Approximate values: calculated results with some random noise added.

Approximate r2SCAN+rVV10 | the Ta(110)/HfS2 monolayer contact (remark: the sheet didn't stay whole) | work of separation without relaxation | about 2.16 J m-2
According to approximate DFT-HSE06, the partition energy in Si0.5Ge0.5 relative to Ge for the Si0.5Ge0.5/Ge(001) heterojunction with an interfacial Ge or Si atom replaced by Te (1.55 × 10¹⁴ atoms per square centimeter) (remark: the alloy is an ordered stand-in) equals -0.3 eV.
The table lists the approximate DFT-HSE06 metastable (2-/3-) level relative to the valence band maximum for a H–Sr defect pair (H_i–Sr_Hf) in baddeleyite-type hafnium oxide as about 2.5 eV.
For the binding energy Eb (neutral pair from neutral constituents, > 0 is attractive) of B on Ga's site next to C on Ga's site in wurtzite GaN (P63mc), approximate DFT-HSE06 yields 1.09 eV.
